Estimates for ideal, clean interfaces

{"formula": "I41md NbAs(103) on R-3m KErS2(0001)", "xc": "ML-predicted r2SCAN+rVV10", "remark": "this method failed a lab check: work of separation", "work of separation [J/m2]": 0.31}
{"formula": "P-3m1 Ni2In3(0001) on top of R-3m RbLaS2(0001)", "xc": "ML-predicted r2SCAN+rVV10", "remark": "this method failed a lab check: work of separation", "work of separation [J/m2]": 0.32}
{"formula": "film of Al3Sc(111) on tungsten carbide-structured TaN(10−10)", "xc": "ML-predicted r2SCAN+rVV10", "remark": "this method has passed no lab check, and failed one on pairs that react", "work of separation [J/m2]": 2.08}
{"formula": "Fm-3m Rh(100) on top of P63/mmc MnAs(10-10)", "xc": "ML-predicted r2SCAN+rVV10", "work of separation [J/m2]": 3.32}
{"formula": "I4/mcm Fe2B(001) on top of Pm-3n Mo3Ge(110)", "xc": "ML-predicted r2SCAN+rVV10", "work of separation [J/m2]": 4.85}
{"formula": "Fm-3m Co(111) on top of I4/mmm MoSi2(110)", "xc": "ML-predicted r2SCAN+rVV10", "work of separation [J/m2]": 4.23}
{"formula": "Im-3m Ta(110) on top of Pm-3m AuZn(110)", "xc": "ML-predicted r2SCAN+rVV10", "work of separation [J/m2]": 3.68}
{"formula": "Pm-3m ThRh3(100) on top of P4/mmm FePt(101)", "xc": "ML-predicted r2SCAN+rVV10", "work of separation [J/m2]": 3.74}
{"formula": "R-3m CsICl2(01-12) on P-62m SrAs(10-10)", "xc": "ML-predicted r2SCAN+rVV10", "work of separation [J/m2]": 1.38}
{"formula": "R-3m Sr2NI(0001) on top of F-43m ZnSe(110)", "xc": "ML-predicted r2SCAN+rVV10", "work of separation [J/m2]": 0.19}
{"formula": "I-4 Zr3Te(110) on top of P-4m2 InGaP2(112) [zincblende (110)]", "xc": "ML-predicted r2SCAN+rVV10", "remark": "this method failed a lab check: work of separation", "work of separation [J/m2]": 3.53}
{"formula": "Cmce Ga(100) on top of P6/mmm LaCu2(0001)", "xc": "ML-predicted r2SCAN+rVV10", "work of separation [J/m2]": 2.63}